At the ML-DFT-r2SCAN level, neutral v_As in As2NbSc [#160] shows a total magnetic moment change ΔM upon vacancy formation of 0.005 μB. According to ML-r2SCAN+rVV10, neutral v_Se in ordered SrS0.2Se0.8 [#166] has a total magnetic moment change ΔM upon vacancy formation of 0.006 μB. At the ML-DFT-r2SCAN level, neutral v_Zn in Al4Pd2Zn13Zr [#83] shows a total magnetic moment change ΔM upon vacancy formation of 0.002 μB. At the ML-DFT-r2SCAN level, neutral v_Cu in CaCuP [#194] shows a total magnetic moment change ΔM upon vacancy formation of 0.007 μB.